Machine-learning estimates, not calculations

With ML-estimated r²SCAN+rVV10, we obtain for Co (0001) on top of C40-type TaSi₂ (0001) (remark: this method has passed no lab check, and failed one on pairs that react) an ideal work of separation (W_sep) of 4.45 J/m².
With ML-estimated r²SCAN+rVV10, we obtain for Pa-3 RuTe2(100) on Fm-3m LiBr(110) a separation work of 0.31 J/m².
With ML-estimated r²SCAN+rVV10, we obtain for the cubic ScS (100)/cubic Bi₂Ir₂O₇ (100) interface a separation work of 2.72 J/m².
With ML-estimated r²SCAN+rVV10, we obtain for I-43d Sc4C3(110) on P41212 SiO2(100) a separation work of 3.28 J/m².
Calculations on the tetragonal MgF₂ (101)/tetragonal Sr₂ZnN₂ (001) interface with ML-estimated r²SCAN+rVV10 yield a separation work of 0.47 J/m².
With ML-estimated r²SCAN+rVV10, we obtain for the orthorhombic HfSi₂ (010)/monoclinic NbSe₃ (001) interface a separation work of 2.01 J/m².
With ML-estimated r²SCAN+rVV10, we obtain for the tetragonal W₂B (001)/tetragonal LaCuOS (001) interface (remark: this method failed a lab check: work of separation) a separation work of 3.08 J/m².
With ML-estimated r²SCAN+rVV10, we obtain for the tetragonal TiAl₃ (001)/hexagonal ZrTe (101̄0) interface a separation work of 1.92 J/m².